Rough figures, taken from calculations and perturbed at random.

Turning to a complex of a N substitutional on O and a La substitutional on Zr in monoclinic ZrO2 (P21/c) (remark: the host may rearrange around La_Zr–N_O(+4)), the approximate PBE0 binding energy (positive if they attract) (La_Zr(-1) + N_O(+5) → La_Zr–N_O(+4)) amounts to 1.46 eV.
Note that the approximate r²SCAN upper bound on the migration barrier (in all three dimensions) for diffusion of interstitial Be in rutile SnO2 (q=+2) is about 2.13 eV.
Going by approximate dielectric-dependent hybrid + SOC, the hole barrier from the first layer into the second for the PbSnxTi1−xO3 (x = 0.5)/BaHfxSn1−xO3 (x = 0.75) heterojunction, strained to Sr0.5Pb0.5ZrO3 (001) should be about 0.9 eV.
As for Fe in place of Al or Ga at the interface of AlN on GaN(0001) (2.85×10¹⁴ per cm²), the segregation energy (from the interior of GaN) with approximate r²SCAN comes out at about -0.05 eV.
For diffusion of interstitial La in anatase TiO2 (q=+3), we find the approximate r²SCAN migration barrier (within the (0 0 1) plane) to be 1.61 eV.
Next is the F interstitial at the interface between Si0.75Ge0.25 and the Si(001) substrate (incorporated dose: 1.69x10^14 at/cm2) (remark: the alloy is an ordered stand-in), where approximate r²SCAN puts the segregation energy (from the interior of Si) at about -0.01 eV.
Next is P6422 TaSi2(0001) on Fm-3m YB12(111), where approximate r²SCAN+rVV10 puts the work of separation at 4.42 J/m².
Modelling a complex of a Zn substitutional on Al and a C substitutional on N in wurtzite AlN (P63mc) with approximate HSE, one finds that the transition level above valence band (-1/-2) is 3.22 eV.
With exchange and correlation described by approximate PBE0, the transition level above valence band (+1/0) for a complex of a Sn substitutional on Hf and a Mg substitutional on Hf in m-HfO2 (remark: the host may rearrange around Mg_Hf–Sn_Hf(+1); a lower state of Mg_Hf–Sn_Hf(+1) may be missing) is about 0.98 eV.
The approximate r²SCAN+rVV10 number for the unrelaxed work of separation of 1L-PdSe2 in contact with PtTe is about 0.69 J/m².
